| Compound | Functional | Remark | Ideal work of separation (W_sep) [J m-2] |
|---|---|---|---|
| orthorhombic NiSi(001)/hexagonal CdS(11-20) | ML-r2SCAN+rVV10 | this method failed a lab check | 1.1 |
| orthorhombic BaB2Se6(001)/rhombohedral RbHoO2(10-14), coincidence cell 2 | ML-r2SCAN+rVV10 | this method failed a lab check | 0.3 |
| hexagonal TaB2(10-11)/orthorhombic PtSi(101) | ML-r2SCAN+rVV10 | this method failed a lab check | 2.6 |
| orthorhombic PtGe2(010)/orthorhombic Ba2In2O5(100) | ML-r2SCAN+rVV10 | this method failed a lab check | 2.3 |
| cubic Y3Al5O12(110)/rhombohedral CuInO2(11-20) | ML-r2SCAN+rVV10 | this method failed a lab check | 2.0 |
| cubic SrO(100)/cubic YP(100) | ML-r2SCAN+rVV10 | this method failed a lab check | 0.7 |
| cubic K2O(111)/cubic La(110) | ML-r2SCAN+rVV10 | this method failed a lab check | 0.7 |
| F-43m InP(110) on P2/c InTaO4(010) | ML-r2SCAN+rVV10 | this method failed a lab check | 0.8 |
| Fm-3m MgSe(100) on Pm-3m K3AuO(100), fit 2 | ML-r2SCAN+rVV10 | this method failed a lab check | 0.6 |
| rhombohedral CaCN2(11-20)/cubic Sr3BiN(110) | ML-r2SCAN+rVV10 | this method failed a lab check | 0.9 |
| cubic InSb(100)/hexagonal MoTe2(0001) | ML-r2SCAN+rVV10 | this method failed a lab check | 0.3 |
| tetragonal Pt2Si(100)/trigonal HfTe2(0001) | ML-r2SCAN+rVV10 | this method failed a lab check | 0.8 |